SrLi2LuOF5 (Pnma, orthorhombic) by ML-r2SCAN => predicted band gap 5.86 eV
PtGeTe (Pca21, orthorhombic), temperature: 300 by ML-r2SCAN+rVV10 => isotopically pure average lattice thermal conductivity at 300 K (r2SCAN, BTE) 15.0 W/(m K)